{"formula": "melt-quenched amorphous 97SiO2·3ZnO", "xc": "ML-r2SCAN+rVV10", "remark": "a learned potential made the glass", "Young's modulus [GPa]": 66}